{"formula": "Ba₂RhPt₃Sb₄", "sg": "P4̄m2", "xc": "ML-DFT (r2SCAN)", "ωp [eV]": 3.9}
{"formula": "Ta6Cu16Ge7", "sg": "Fm-3m", "xc": "ML-DFT (r2SCAN)", "ωp [eV]": 2.5}
{"formula": "Co3Al2Si", "sg": "P-3m1", "xc": "ML-DFT (r2SCAN)", "estimated energy band gap [eV]": 0.0}
{"formula": "Mn₁₂SiP₃", "sg": "P1", "xc": "ML-DFT (r2SCAN)", "B0 [GPa]": 91}
{"formula": "GeF₂(100) (P2₁2₁2₁) on Ba₂OTe(001) (P4/nmm), lattice match 2", "xc": "ML-r²SCAN+rVV10", "remark": "this method failed a lab check", "work of interfacial separation [J m-2]": 0.5}
{"formula": "Sr₂Ir₃WO₁₂(130) slab", "sg": "Cmcm", "xc": "ML-DFT (r2SCAN)", "surface formation energy [J m-2]": 1.1}
{"formula": "HfGe", "sg": "Fm-3m", "xc": "ML-DFT (r2SCAN)", "electron-phonon resistivity at 300 K [μΩ-cm]": 25}
{"formula": "Se₄H₈F₂CdO₄Pb₂", "sg": "P1̄", "xc": "ML-r²SCAN+rVV10", "CBM effective mass [m0]": 0.5}
{"formula": "Ir₃Be–HfO₂ interface, interfacial oxygen 7 nm⁻²", "xc": "ML-DFT (r2SCAN)", "remark": "a learned potential made the glass; this method failed a lab check", "effective work function of the metal on the dielectric [eV]": 5.3}
{"formula": "Sr3Zn3CdSO10", "sg": "I-42m", "case": "at 300 K", "xc": "ML-DFT (r2SCAN)", "monoisotopic lattice thermal conductivity [W/m-K]": 1.4}
{"formula": "Sb2Se3", "sg": "C2/m", "case": "Ge on Sb's site", "xc": "ML-r²SCAN+rVV10 with HSE06 band edges", "remark": "further charges may be stable", "acceptor ionization energy (-/0) [eV]": 0.1}
{"formula": "Co₂MnAl(110) (Fm3̄m) on SrAgP(101̄4) (P6₃/mmc), lattice match 2", "xc": "ML-r²SCAN+rVV10", "remark": "this method failed a lab check", "work of interfacial separation [J m-2]": 2.1}
{"formula": "Fe₇Ge₃", "sg": "C2/m", "xc": "ML-r²SCAN, quasi-harmonic to first order", "r²SCAN orientation-averaged coefficient of linear thermal expansion at 300 K [×10⁻⁶ K⁻¹]": 15}
{"formula": "KErS₂(0001) (R3̄m) deposited on NaHoS₂(0001) (R3̄m)", "xc": "ML-r²SCAN+rVV10 with HSE06 band edges", "remark": "4f levels left out", "valence band offset ΔEv (positive if lower in the substrate) [eV]": 0.1}
{"formula": "interface of Co with Si₁₋ₓSnₓ (x = 0.125) grown on Si₀.₂₅Ge₀.₇₅(001)", "xc": "ML-HSE06 + spin-orbit coupling", "remark": "this method failed a lab check", "valence band offset ΔEv (positive if lower in the second layer) [eV]": -0.3}
{"formula": "K₃Na₂Hf₅Ag₅S₁₅", "sg": "Amm2", "xc": "ML-rev-vdW-DF2", "ΔHf [eV atom⁻¹]": -1.2}